1. Y4PdZn3 in P4/mmm, (100) surface: ML-BEEF-vdW, on RPBE's structures OH adsorption energy (BEEF-vdW) -2.25 eV